# Values estimated by a neural network for possibly hypothetical materials (not first-principles results)

ML-r²SCAN+rVV10 run on Cu3Ag3GeMoS8 in P4mm, no. 99 finished: mean lattice thermal conductivity with one isotope of each element at 300 K by the Boltzmann equation in r2SCAN = 1.0 W/(m K)
ML-DFT-r2SCAN run on FeLiF4 in I4_1/a, no. 88 finished: mean lattice thermal conductivity with one isotope of each element at 300 K by the Boltzmann equation in r2SCAN = 3 W/(m K)
ML-DFT-r2SCAN run on VTiO4 in P2_1/m, no. 11 finished: mean lattice thermal conductivity with one isotope of each element at 300 K by the Boltzmann equation in r2SCAN = 10 W/(m K)
ML-r²SCAN+rVV10 run on InYTe3 in R3m, no. 160 finished: mean lattice thermal conductivity with one isotope of each element at 300 K by the Boltzmann equation in r2SCAN = 4 W/(m K)
ML-DFT-r2SCAN run on W7SbP16O56 in P-1, no. 2 finished: mean lattice thermal conductivity with one isotope of each element at 300 K by the Boltzmann equation in r2SCAN = 1.5 W/(m K)
ML-DFT-r2SCAN run on CuMgP in Pnma, no. 62, absolute temperature 300 K finished: isotopically pure lattice thermal conductivity = 2.6 W/(m K)
ML-r²SCAN+U run on BVF5 in C2/c, no. 15, absolute temperature 300 K finished: isotopically pure lattice thermal conductivity = 2.4 W/(m K)
ML-DFT-r2SCAN run on BaCa6Bi2SiO6 in Cmcm, at 300 K finished: isotopically pure lattice thermal conductivity = 2.0 W/(m K)
ML-DFT-r2SCAN run on GaCdLiGeP2S2 in P-4, no. 81 finished: mean lattice thermal conductivity with one isotope of each element at 300 K by the Boltzmann equation in r2SCAN = 11 W/(m K)
ML-DFT-r2SCAN run on ZnSbCrO4 in Cmcm, no. 63 finished: mean lattice thermal conductivity with one isotope of each element at 300 K by the Boltzmann equation in r2SCAN = 9 W/(m K)
ML-DFT-r2SCAN run on Hf2Ra2Rb2IF19 in P-1, no. 2, absolute temperature 300 K finished: isotopically pure lattice thermal conductivity = 0.6 W/(m K)
ML-DFT-r2SCAN run on Mg2AlO5Ga in Pbam, no. 55, temperature: 300 finished: mean lattice thermal conductivity with one isotope of each element at 300 K by the Boltzmann equation in r2SCAN = 16 W/(m K)
ML-r²SCAN+U run on V5SiO12 in P2/m, no. 10, absolute temperature 300 K finished: isotopically pure lattice thermal conductivity = 12 W/(m K)
ML-r²SCAN+rVV10 run on ordered Ba0.2Ca0.8Te in I4/mmm, no. 139, absolute temperature 300 K finished: isotopically pure lattice thermal conductivity = 5 W/(m K)
ML-DFT-r2SCAN run on Rb3KB4F16 in P-4m2, no. 115, absolute temperature 300 K finished: isotopically pure lattice thermal conductivity = 0.6 W/(m K)
ML-DFT-r2SCAN run on YRb2O2F in P-3m1, no. 164, temperature: 300 finished: mean lattice thermal conductivity with one isotope of each element at 300 K by the Boltzmann equation in r2SCAN = 4 W/(m K)
ML-DFT-r2SCAN run on Ca4ZnO5 in P-1 finished: mean lattice thermal conductivity with one isotope of each element at 300 K by the Boltzmann equation in r2SCAN = 2.7 W/(m K)
ML-r²SCAN+U run on MnCd2TeO6 in C2/c, no. 15, absolute temperature 300 K finished: isotopically pure lattice thermal conductivity = 4 W/(m K)
ML-DFT-r2SCAN run on Al3NiGePSe3 in Cm, at 300 K finished: isotopically pure lattice thermal conductivity = 14 W/(m K)
ML-DFT-r2SCAN run on Ga2ZnSrS5 in Pna2_1, no. 33, absolute temperature 300 K finished: isotopically pure lattice thermal conductivity = 1.3 W/(m K)
ML-DFT-r2SCAN run on TaIn2Bi3O10 in Pnnm finished: mean lattice thermal conductivity with one isotope of each element at 300 K by the Boltzmann equation in r2SCAN = 2.2 W/(m K)
ML-DFT-r2SCAN run on Sr3Y2Al6WN12 in P1, at 300 K finished: isotopically pure lattice thermal conductivity = 6 W/(m K)
ML-r²SCAN+U run on K2Cu2Se3O9 in P2_1/c, no. 14, absolute temperature 300 K finished: isotopically pure lattice thermal conductivity = 1.2 W/(m K)
ML-DFT-r2SCAN run on K4LaCe3S8 in R-3m finished: mean lattice thermal conductivity with one isotope of each element at 300 K by the Boltzmann equation in r2SCAN = 3.1 W/(m K)
ML-DFT-r2SCAN run on double perovskite TaYbBa2O6 finished: mean lattice thermal conductivity with one isotope of each element at 300 K by the Boltzmann equation in r2SCAN = 5 W/(m K)
ML-DFT-r2SCAN run on BiRb3O3 in C2/m, no. 12, absolute temperature 300 K finished: isotopically pure lattice thermal conductivity = 0.8 W/(m K)
ML-DFT-r2SCAN run on NaPO3 in R-3 finished: mean lattice thermal conductivity with one isotope of each element at 300 K by the Boltzmann equation in r2SCAN = 7 W/(m K)
ML-DFT-r2SCAN run on Cu2Fe3Ga8Zn3S16 in C2/m, no. 12 finished: mean lattice thermal conductivity with one isotope of each element at 300 K by the Boltzmann equation in r2SCAN = 8 W/(m K)
ML-DFT-r2SCAN run on Sr5ZnO6 in C2/m, no. 12 finished: mean lattice thermal conductivity with one isotope of each element at 300 K by the Boltzmann equation in r2SCAN = 1.4 W/(m K)
ML-DFT-r2SCAN run on Mg3B6C8 in P21, at 300 K finished: isotopically pure lattice thermal conductivity = 27 W/(m K)
ML-r²SCAN+rVV10 run on Ag2SiS3 in Cmc2_1, no. 36, absolute temperature 300 K finished: isotopically pure lattice thermal conductivity = 0.5 W/(m K)
ML-r²SCAN+rVV10 run on ordered CdTe0.75S0.25 in Cmc2_1, no. 36, absolute temperature 300 K finished: isotopically pure lattice thermal conductivity = 2.8 W/(m K)